According to an ML model of a dielectric-dependent hybrid + spin-orbit coupling, LaScO3/PbHf0.25Ti0.75O3 on SrHf0.25Sn0.75O3(001) (remark: this method failed a lab check) has a CBO (second layer − the first layer) of -2.72 eV. At the ML-HSE06 on a learned potential's paths level, Ag diffusion via vacancies in Ag₂GeTeS₂ in Cmc2₁ (ion charge: 1, path: the easiest) shows a migration energy ΔE_m of 0.29 eV.